- orthorhombic intermetallic Y3Ag2Al3 (Cmcm, No. 63), Al and Ag on each other's sites, charge: 0: ML-DFT-r2SCAN swap energy ΔE_swap for two nearby atoms 0.15 eV
- tetragonal intermetallic La5Nb3 (I4/mcm, No. 140), La and Nb on each other's sites, charge: 0: ML-DFT-r2SCAN swap energy ΔE_swap for two nearby atoms 0.99 eV
- hexagonal scandium silver silicide ScAgSi (P-62m, No. 189), Ag and Si on each other's sites, charge: 0: ML-DFT-r2SCAN swap energy ΔE_swap for two nearby atoms 1.54 eV
- Fr2Be3S4 (Ibam), S and Be on each other's sites, charge: 0: ML-r2SCAN+rVV10 swap energy ΔE_swap for two nearby atoms 5.56 eV
- tetragonal intermetallic Ca5AuGa2 (I4/mcm, No. 140), Au and Ga on each other's sites, charge: 0: ML-DFT-r2SCAN swap energy ΔE_swap for two nearby atoms 0.19 eV
- hexagonal manganese cobalt germanide MnCo6Ge6 (P6/mmm, No. 191), Co and Mn on each other's sites, charge: 0: ML-DFT-r2SCAN swap energy ΔE_swap for two nearby atoms 1.09 eV
- triclinic nickel metavanadate, Ni and V on each other's sites, charge: 0: ML-DFT-r2SCAN swap energy ΔE_swap for two nearby atoms 1.85 eV
- tetragonal strontium zinc fluoride SrZnF4 (I41/a, No. 88), Sr and Zn on each other's sites, charge: 0: ML-DFT-r2SCAN swap energy ΔE_swap for two nearby atoms 1.41 eV
- orthorhombic yttrium gallium nitride YGaN (Cmcm, No. 63), Ga and Y on each other's sites, charge: 0: ML-r2SCAN+rVV10 swap energy ΔE_swap for two nearby atoms 4.17 eV
- orthorhombic Ho4GeSi3 (Pmm2, No. 25), Ge and Ho on each other's sites, charge: 0: ML-DFT-r2SCAN swap energy ΔE_swap for two nearby atoms 5.09 eV
- monoclinic Ta3O4N (C2/m, No. 12), Ta and N on each other's sites, charge: 0: ML-DFT-r2SCAN swap energy ΔE_swap for two nearby atoms 7.13 eV
- Na2AgAsO4 (Pmn21), As and Na on each other's sites, charge: 0: ML-DFT-r2SCAN swap energy ΔE_swap for two nearby atoms 3.14 eV